README: all listed values are machine-learned estimates of what the stated method would give and should not be cited as calculations or measurements. Some random noise has been added.

Property: relaxed separation work; system: the interface between Ni(111) and TiO2(101) (rutile structure) containing C at 1/3 monolayer coverage (remark: this method failed a lab check: a work of adhesion's change between two substrates); ML-estimated r2SCAN+rVV10 value: 1.0 J/m².
If you need the work of adhesion (energy per area to part the interface into relaxed surfaces, leaving the impurity where the energy is lower) for the interface between Au(111) and TiO2-ended cubic perovskite-type SrTiO3(001) containing Mg at an areal density of 12.1 nm^-2 (remark: this method failed a lab check: a work of adhesion's change between two substrates), ML-estimated r2SCAN+rVV10 gives 1.51 J/m2.
ML-estimated r2SCAN+rVV10 puts the impurity-modified work of separation for a film of Au(001) on ζ-Fe2N-type W2C(101) with B at a coverage of 1.10 ML at the interface (remark: this method has passed no lab check, and failed one on pairs that react) at 2.7 J/m2.
The ML-estimated r2SCAN+rVV10 result for the work of separation (relaxed separated slabs minus the joined interface, per unit area, with the impurity on its preferred side) of the Pt(001)/α-cristobalite-type SiO2(101) junction incorporating Cl at 0.58 monolayer coverage (remark: this method failed a lab check: a work of adhesion's change between two substrates) is 0.6 J/m².
For a system consisting of Sb(0001) on X1 oxyorthosilicate-type La2SiO5(100) with F at 6.7 atoms per nm² between them (remark: this method failed a lab check: a work of adhesion's change between two substrates), the ML-estimated r2SCAN+rVV10 separation energy per unit area (after relaxation, impurity kept on the side that minimizes the energy) is about 1.1 J/m2.
Going by ML-estimated r2SCAN, the relaxed separation energy per unit area for Rh(111) on Hf-ended orthorhombic perovskite-type SrHfO3(101) with S at 0.57 monolayer coverage where the two meet (remark: not checked against measurements) should be about 0.29 J/m2.
Property: impurity-modified work of separation; system: TiN(001) on rock salt-type NaCl(001) with H at a coverage of 0.17 ML between them (remark: not checked against measurements); ML-estimated r2SCAN value: 0.1 J/m².
For Al(111) deposited over 11.7 atoms/nm² of F on MgB-ended MgB2(10-14) (aluminium diboride structure) (remark: this method has passed no lab check, and failed one on pairs that react), the relaxed separation work (lower of the values for leaving the impurity on the film or on the substrate) at the ML-estimated r2SCAN+rVV10 level of theory is about 1.0 J/m2.
Using ML-estimated r2SCAN+rVV10, we find that the work of separation for MoN-ended δ-MoN-type MoN(11-20) covered first with 4.5 Cl atoms per square nanometre and then with Au(111) (remark: this method has passed no lab check, and failed one on pairs that react) is about 0.4 J/m2.
Within ML-estimated r2SCAN, the relaxed adhesion energy (work per area to split the interface, minimized over which surface keeps the impurity) for the Cr(110)/rutile-type GeO2(110) junction incorporating 4.2 Mg atoms per square nanometre (remark: not checked against measurements) comes to 1.49 J/m².
Here the film-substrate work of separation (including relaxation, with the impurity remaining on the surface where it is more stable) for an interface holding F impurities at 1.1e15 cm⁻² between Mo(110) and NbC(001) (rock salt structure) (remark: not checked against measurements) is given by ML-estimated r2SCAN as about 0.8 J/m2.
ML-estimated r2SCAN+rVV10 relaxed separation work (lower of the values for leaving the impurity on the film or on the substrate) for the Cu(111)/In2O3(0001) (corundum structure) stack with 7.6e14 Cr atoms per square centimetre between the layers (remark: this method failed a lab check: a work of adhesion's change between two substrates): about 2.60 J/m².
Going by ML-estimated r2SCAN, the impurity-modified work of separation for a film of Re(0001) on Ta-ended Ta2B(001) (CuAl2 structure) with 11.0 atoms of F per square nanometre at the interface (remark: not checked against measurements) should be 0.6 J/m².
For reference, the ML-estimated r2SCAN+rVV10 relaxed work of separation (cost per unit area of detaching the film, with the impurity on the more favourable face) for Cu(111) in contact with Sc-ended ScB2(0001) (aluminium diboride structure) across an interface containing H at a coverage of 1/3 ML (remark: this method has passed no lab check, and failed one on pairs that react) is 2.5 J/m².
The entry for ZrO2(-111) (baddeleyite structure) coated with TiN(001), with 2.3e14 atoms/cm² of F at the boundary (remark: not checked against measurements) records the ML-estimated r2SCAN work of separation after relaxation as 1.06 J/m².
Evaluating the relaxed interfacial work of separation for the Bi(0001)/V-ended aluminium diboride-type VB2(0001) stack with a sheet density of 3.2e14 Cl atoms per cm² between the layers (remark: this method has passed no lab check, and failed one on pairs that react) with ML-estimated r2SCAN+rVV10 gives 1.0 J/m².
As for Ag(111) on Ti2N(101) (anti-rutile structure) with O impurities at 4.4e14 cm⁻² where the two meet (remark: this method has passed no lab check, and failed one on pairs that react), the work of separation with ML-estimated r2SCAN+rVV10 comes out at about 1.4 J/m².
